Estimated by a model fitted to DFT

[estimated HSE06 hybrid DFT] alpha-quartz SiO₂ [P3₂21], As-for-O substitution next to a Te-for-O substitution (remark: shallow levels aren't counted): (0/−) defect level below the bottom of the conduction band = 3.49 eV